CdS2 in I-4m2 | ML-DFT-HSE06 | formation energy per atom -0.38 eV/atom
Y4PdSeS2 in P2/m | ML-DFT-r2SCAN | electron-phonon resistivity at 300 K 59 μΩ-cm